Estimates, from a fitted model

Columns: ML-estimated volume per atom [Å³ per atom]; ML-estimated indentation hardness [GPa]; ML-estimated thermal conductivity [W/(m K)]; ML-estimated formation enthalpy per atom [eV per atom]
Zn₃Te₂Se, 26 1.3 5.9 -0.69
CsOF, 23 1.0 0.64 -1.79
Cu₃S₄ [C2/m], 17.2 2.1 5.6 -0.21
RhTi₃K₆SeF₁₉, 15.6 2.7 1.2 -3.16
VPS₄, 21 2.7 3.8 -0.64
GdTiI5O16, 14.8 3.3 1.2 -1.13
AlCs₃S₃ [P2₁/c], 35 1.0 0.56 -1.53
CrTaGe, 14.7 7.8 4.9 -0.29
AgH₆Si₆BrO₄, 15.4 3.1 1.9 -0.86
TiNd₂Ag₂SiC₂O₁₂, 12.4 5.2 1.0 -2.43
Pr₂Rb₃BrF₁₄, 17.1 1.5 0.70 -3.09
Cu9Bi4Cl2O18, 13.8 3.5 1.4 -0.88
Se₂O₃F₂, 15.1 1.8 1.5 -1.15
K7AlH2C4O12F4, 14.0 1.8 1.1 -2.20
Ag₃Mn₂LaO₈, 13.5 4.1 1.1 -1.60
Ca₂Na₂Te₃O₉, 16.3 3.2 1.7 -1.96